Values estimated by a neural network (not first-principles results)

* Pb(111)/BeAl2O4(101): ML-r2SCAN+rVV10 with HSE06 band edges n-type Schottky barrier 4.52 eV
* Rh(001) on LiGaO2(100) (β-NaFeO2 structure): ML-r2SCAN+rVV10 with HSE06 band edges n-type Schottky barrier 1.98 eV
* Na(110)/BeO(10−10): ML-r2SCAN+rVV10 with HSE06 band edges n-type Schottky barrier 3.78 eV
* V(110)/Ta3N5(110): ML-r2SCAN+rVV10 with HSE06 band edges n-type Schottky barrier 0.24 eV
* Rh(001) on LiGaO2(010) (β-NaFeO2 structure): ML-r2SCAN+rVV10 with HSE06 band edges n-type Schottky barrier 1.86 eV
* Pd(111)/Y2Si2O7(111): ML-r2SCAN+rVV10 with HSE06 band edges n-type Schottky barrier 3.16 eV
* Rh(111)/polar orthorhombic hafnia-structured ZrO2(110): ML-r2SCAN+rVV10 with HSE06 band edges n-type Schottky barrier 2.63 eV
* TiN(001)/SrSnO3(001): ML-r2SCAN+rVV10 with HSE06 band edges n-type Schottky barrier -0.15 eV
* Mg(0001)/MgWO4(010): ML-r2SCAN+rVV10 with HSE06 band edges n-type Schottky barrier 0.39 eV
* Pt(111)/Y2SiO5(−111): ML-r2SCAN+rVV10 with HSE06 band edges n-type Schottky barrier 3.90 eV
* CoAl(110)/La2SiO5(100): ML-r2SCAN+rVV10 with HSE06 band edges n-type Schottky barrier 2.69 eV
* Na(110) on BaF2(110) (fluorite structure): ML-r2SCAN+rVV10 with HSE06 band edges n-type Schottky barrier 1.76 eV